Estimates for ideal, clean interfaces

| formula | method | interfacial work of separation [J/m2] |
|---|---|---|
| Pm-3m HoTl(111) on P6322 Ni3N(0001) | surrogate r²SCAN+rVV10 | 3.28 |